# Predictions of a model fitted to DFT (not calculations)

Q: What does ML-DFT (r2SCAN) give for As in Cu at 750 K?
A: The free energy of segregation to grain boundaries is -0.59 eV.